Machine-learning estimates for possibly hypothetical materials (not first-principles results):

## KPO3NH3 (space group P6_3), vacant O site
ML-DD-RSH-CAM results
remark: further charges may be stable
transition level above valence band (+1/0): 4.43 eV

## Cs5Rb3F8 (cesium rubidium fluoride) (space group R-3m), interstitial H
ML-r2SCAN with HSE06 band edges results
remark: further charges may be stable
transition level above valence band (+1/0): 4.79 eV

## Y2Si2O7 (space group C2/m), Ce dopant on an Y site
ML-DD-RSH-CAM results
remark: further charges may be stable
transition level above valence band (+1/0): 3.67 eV

## Y2In3N5 (yttrium indium nitride) (space group Cmc2_1), vacant N site
ML-HSE results
remark: further charges may be stable
transition level above valence band (+1/0): 1.55 eV

## TbLu3Nb4S16 (terbium lutetium niobium sulfide) (space group P-1), Nb self-interstitial
ML-DD-RSH-CAM results
remark: further charges may be stable; 4f levels left out
transition level above valence band (+1/0): 1.49 eV

## YBiO3 (space group Pnma), Zr on Y's site
ML-r2SCAN with HSE06 band edges results
remark: further charges may be stable
transition level above valence band (+1/0): 2.92 eV

## RhSbSe (space group P2_13), interstitial H
ML-HSE results
remark: further charges may be stable
transition level above valence band (+1/0): 1.12 eV

## Ac4OTe5 (space group C2/m), vacant Te site
ML-r2SCAN with HSE06 band edges results
remark: further charges may be stable
transition level above valence band (+1/0): 1.33 eV

## RbAsF6 (space group R-3m), vacant F site
ML-HSE results
remark: further charges may be stable
transition level above valence band (+1/0): 4.36 eV

## BaS3 (barium sulfide) (space group P-42_1m), O dopant on a S site
ML-HSE results
remark: further charges may be stable
transition level above valence band (+1/0): 0.43 eV

## V2O5 (vanadium oxide) (space group P2_1/m), Cl dopant on an O site
ML-HSE results
remark: further charges may be stable
transition level above valence band (+1/0): 2.13 eV

## Cs2ZnPb (space group Cmcm), Sr on Cs's site
ML-HSE results
remark: further charges may be stable
transition level above valence band (+1/0): 0.68 eV